Estimates for ideal, clean interfaces

{"formula": "hexagonal Ti(101̄0)/CrB-type TaB(111) interface", "xc": "surrogate r²SCAN+rVV10", "work of separation [J/m²]": 4.98}
{"formula": "Ni(001) on B2O3(01−11) (trigonal boria structure)", "xc": "surrogate r²SCAN+rVV10", "remark": "this method failed a lab check: a work of adhesion's change between two substrates", "work of separation [J/m²]": 0.64}
{"formula": "ζ-Fe2N-type W₂C(010)/B2 TmTl(111) interface", "xc": "surrogate r²SCAN+rVV10", "work of separation [J/m²]": 3.44}
{"formula": "hexagonal close-packed Os(0001)/hexagonal Nb₃Te₄(101̄0) interface", "xc": "surrogate r²SCAN+rVV10", "work of separation [J/m²]": 2.29}
{"formula": "hexagonal Hf(0001)/tetragonal Ca₃BN₃(110) interface", "xc": "surrogate r²SCAN+rVV10", "remark": "this method failed a lab check: work of separation", "work of separation [J/m²]": 2.05}
{"formula": "tetragonal SrS₂(001)/cubic BaZrO₃(110) interface", "xc": "surrogate r²SCAN+rVV10", "work of separation [J/m²]": 1.15}
{"formula": "cubic LaPb₃(111)/body-centered cubic W(111) interface", "xc": "surrogate r²SCAN+rVV10", "work of separation [J/m²]": 2.46}
{"formula": "TiAl3-type NbGa₃(112)/cubic MgPd(110) interface", "xc": "surrogate r²SCAN+rVV10", "work of separation [J/m²]": 2.59}
{"formula": "cementite-type Cr₃C(010)/monoclinic HfO₂(101̄) interface", "xc": "surrogate r²SCAN+rVV10", "remark": "this method failed a lab check: work of separation", "work of separation [J/m²]": 2.7}
{"formula": "Im-3m Na(110) on F-43m AlAs(110)", "xc": "surrogate r²SCAN+rVV10", "remark": "this method failed a lab check: work of separation", "work of separation [J/m²]": 0.89}
{"formula": "Hf(0001)/Al₂O₃(011̄2) (corundum structure)", "xc": "surrogate r²SCAN+rVV10", "remark": "this method failed a lab check: a work of adhesion's change between two substrates", "work of separation [J/m²]": 2.25}
{"formula": "monoclinic Pd₇Se₂(001)/hexagonal KSnAs(101̄0) interface", "xc": "surrogate r²SCAN+rVV10", "remark": "this method failed a lab check: work of separation", "work of separation [J/m²]": 1.44}